Approximate values from a learned model for known or invented materials:

Q: What does ML-r2SCAN+U shifted to the HSE06 gap give for NaMnF4 [P21/c]?
A: The long-wavelength index of refraction is 1.523.

Q: What does ML-r2SCAN shifted to the HSE06 gap give for Sn(Se2O5)(SeO4) [Cc, #9]?
A: The long-wavelength index of refraction is 1.81.